Surrogate-model predictions

baddeleyite-type HfO2, V_Hf-N_i pair by estimated HSE06 → association energy for v_Hf(-4) + N_i(+2) → v_Hf–N_i(-2) 4.74 eV